Machine-learning estimates, not calculations

[surrogate r²SCAN] zinc-blende CdTe, diffusion of Cd-site La via Cd vacancies, 1- charge state: migration barrier = 1.66 eV
[estimated HSE06] cubic diamond (C), nearest-neighbor Cu_i–Mo_C pair: association energy (energy cost of separating the pair) for Fermi level at the valence band maximum = -1.26 eV
[ML-estimated HSE06] wurtzite GaN (P63mc), nearest-neighbor V_Ga–Mg_Ga pair (remark: shallow levels aren't counted): trap level Et − Ev (2−/−) = 1.76 eV
[ML-HSE06] w-AlN, nearest-neighbor Nb_Al–Fe_Al pair (remark: shallow levels aren't counted): acceptor ionization energy (−/0) = 4.38 eV
[surrogate HSE06] 4H-SiC, nearest-neighbor N_C–Au_Si pair (remark: shallow levels aren't counted): trap level Et − Ev (0/+) = 0.24 eV
[ML-estimated HSE06] monoclinic HfO2 (P21/c), nearest-neighbor Zr_Hf–Cd_Hf pair: association energy (energy cost of separating the pair) for Fermi level at the host's own trapped hole's level = 0.05 eV
[estimated HSE06] ZB GaAs, nearest-neighbor Be_i–S_As pair: association energy (energy cost of separating the pair) for (S_As–Be_i)^{+} formed from S_As^{+} + Be_i^{0} = 0.38 eV
[ML-predicted HSE06] 2H-WS2 (P63/mmc), Cu on W's site next to Zn on W's site: association energy (energy cost of separating the pair) for (Cu_W–Zn_W)^{2-} formed from Cu_W^{-} + Zn_W^{-} = 0.42 eV
[estimated HSE06] diamond cubic Si, nearest-neighbor Cu_i–S_Si pair (remark: shallow levels aren't counted): trap level Et − Ev (0/+) = 0.83 eV
[ML-HSE06] hexagonal La2O3, nearest-neighbor Si_La–Cu_La pair (remark: shallow levels aren't counted): trap level Et − Ev (3−/−) = 4.78 eV
[ML-estimated HSE06] theta-Al2O3, nearest-neighbor Ge_Al–F_O pair: association energy (energy cost of separating the pair) for (F_O–Ge_Al)^{2-} formed from F_O^{-} + Ge_Al^{-} = 1.29 eV
[estimated HSE06] HfZrO4 (Pc), nearest-neighbor Co_i–Mg_Zr pair, chemically ordered alloy: association energy (energy cost of separating the pair) for (Mg_Zr–Co_i)^{-} formed from Mg_Zr^{2-} + Co_i^{+} = 0.83 eV
[ML-estimated HSE06] cubic Sc2O3 (Ia-3), La on Sc's site next to Ta on Sc's site: association energy (energy cost of separating the pair) for Fermi level in the middle of the gap = 0.16 eV
[surrogate HSE06] β-Si3N4, nearest-neighbor C_i–Ti_Si pair (remark: shallow levels aren't counted): trap level Et − Ev (2−/−) = 3.73 eV
[surrogate HSE06] monoclinic ZrO2, nearest-neighbor Zn_Zr–As_O pair: association energy (energy cost of separating the pair) for neutral pair from neutral constituents = 4.6 eV
[surrogate HSE06] wurtzite ZnO, nearest-neighbor Li_i–As_O pair (remark: shallow levels aren't counted): trap level Et − Ev (0/+) = 1.07 eV
[estimated HSE06] bixbyite In2O3 (Ia-3), nearest-neighbor Sn_In–Na_In pair (remark: shallow levels aren't counted): acceptor ionization energy (−/0) = 0.73 eV
[ML-r²SCAN] rock-salt MgO, diffusion of interstitial Sb, 1+ charge state: migration barrier = 0.8 eV
[estimated HSE06] Si2N2O (Cmc21), nearest-neighbor V_Si–Ag_Si pair (remark: shallow levels aren't counted): trap level Et − Ev (0/+) = 0.7 eV
[estimated HSE06] cuprite Cu2O, nearest-neighbor H_i–F_i pair: association energy (energy cost of separating the pair) for (F_i–H_i)^{-} formed from F_i^{-} + H_i^{0} = 0.39 eV
[ML-predicted HSE06] rhombohedral LaAlO3 (R-3c), nearest-neighbor N_i–Na_Al pair (remark: shallow levels aren't counted): trap level Et − Ev (2−/−) = 2.81 eV
[estimated r²SCAN] fcc Ag, diffusion of Ag-site S via Ag vacancies: migration barrier = 0.46 eV
[ML-HSE06] alpha-quartz SiO2 (P3221), nearest-neighbor O_i–N_O pair: association energy (energy cost of separating the pair) for (N_O–O_i)^{0} formed from N_O^{0} + O_i^{0} = 2.02 eV
[ML-predicted HSE06] tetragonal SrTiO3, nearest-neighbor Ni_Sr–As_Sr pair: association energy (energy cost of separating the pair) for neutral pair from neutral constituents = 0.44 eV
[estimated HSE06] 2H-MoS2 (P63/mmc), nearest-neighbor H_i–Te_S pair: association energy (energy cost of separating the pair) for (Te_S–H_i)^{-} formed from Te_S^{0} + H_i^{-} = 0.08 eV
[surrogate HSE06] anatase TiO2 (I41/amd), nearest-neighbor Cr_i–Be_Ti pair (remark: shallow levels aren't counted): trap level Et − Ev (2+/4+) = 1.31 eV
[ML-predicted HSE06] cubic BN, nearest-neighbor K_i–Be_i pair (remark: shallow levels aren't counted): trap level Et − Ev (0/+) = 5.66 eV
[ML-estimated HSE06] monoclinic Ga2O3, nearest-neighbor Y_Ga–Re_Ga pair: association energy (energy cost of separating the pair) for (Re_Ga–Y_Ga)^{2+} formed from Re_Ga^{2+} + Y_Ga^{0} = 0.06 eV
[surrogate HSE06] hexagonal GeO2, nearest-neighbor Li_i–As_O pair: association energy (energy cost of separating the pair) for (As_O–Li_i)^{0} formed from As_O^{-} + Li_i^{+} = 1.32 eV
[ML-estimated HSE06] cubic BAs (F-43m), Ga on As's site next to I on As's site: association energy (energy cost of separating the pair) for neutral pair from neutral constituents = 2.95 eV
[ML-predicted HSE06] alpha-BeO, nearest-neighbor Cu_i–Y_Be pair (remark: shallow levels aren't counted): trap level Et − Ev (2+/3+) = 2.2 eV
[surrogate HSE06] zinc-blende InP, nearest-neighbor Ni_i–La_In pair (remark: shallow levels aren't counted): trap level Et − Ev (+/2+) = 0.28 eV